formula & space group & functional & separation between the lowest conduction band and the next one of the same spin [eV] \\
\hline
PtMn5O4(BO3)2 & Pmc2_1 & ML-r²SCAN+U & 0.2 \\
Ca2MnNb2O8 & C2/c & ML-r²SCAN+U & 0.0 \\
PuTlHBr3Cl3 & P-1 & ML-r²SCAN+rVV10 & 0.0 \\
Sr3NiNb2O9 (strontium nickel niobate) & P-3m1 & ML-r²SCAN+U & 0.1 \\
NdAsUO6 & P-31c & ML-r²SCAN+U & 0.0 \\
Li4NiSi2S7 & C2 & ML-r2SCAN meta-GGA & 0.3 \\
MoO(HSO4)(SO4) & P2_1/c & ML-r²SCAN+U+rVV10 & 0.0 \\
CrGeSbO6 & P4_2nm & ML-r²SCAN+U & 0.5 \\
ZnMn4O8 & C2 & ML-r²SCAN+U & 0.2 \\
Cu2KMoCl6 & Fm-3m & ML-r²SCAN+U+rVV10 & 0.2 \\
YErFe2F12 & P21 & ML-r²SCAN+U & 0.0 \\
CePbF6 & P-6 & ML-r²SCAN+U & 0.0 \\
K3Ce3NpS8 & R-3m & ML-r²SCAN+rVV10 & 0.0 \\
Ru2Fe3Cr(VO4)6 & R3 & ML-r²SCAN+U & 0.0 \\
KNiCoF6 & P312 & ML-r²SCAN+U & 0.0 \\
Mn6V5H3O18 & Pnma & ML-r²SCAN+U & 0.0 \\